Estimates, from a fitted model

Columns: ML-estimated volume per atom V₀ [Å³/atom]; ML-estimated thermal conductivity [W/(m K)]; ML-estimated Young's modulus [GPa]
CaNi5 | 13.7 47 166
FFeKO4Se (Pna2_1) | 14.9 2.1 60
Li2Pr2Ti3O10 | 11.6 1.9 188
LaIr | 23 22 72
KGdCdS3 | 26 1.5 48.7
TlC4N3.92Te0.08H2 | 15.4 1.6 11.5
Ag7P3Se11 | 24 0.31 31.0
Ti0.18Nb2.82Ge | 17.2 11 235
SmSiI7 (P21) | 42 0.46 14.6
NiHOF (Pnma) | 9.1 5.2 99
ZnGeTe3 (P2_1/c) | 30 1.2 37.6
Li3TiAs3CsO9 | 14.4 1.3 67
Pb2SO4 | 16.6 1.1 38.7
Eu3ReO8 | 13.1 3.3 154
SrNiAl4 | 19.0 35 115
Na3LiP2O7 | 11.9 1.5 70
GaSCl7 | 28 1.2 13.0
DyCoS3 | 17.9 2.3 118
Sc3InO | 17.5 19 169
C5F3H14Nb2O2Sb | 10.7 1.8 19.7
CsBa2F5 | 22 1.4 43.4
CuHgAs3S6 | 22 0.9 38.5
K3AgC4N4O4 | 16.9 1.2 21.6
SbSeClO3 | 18.2 2.3 40.7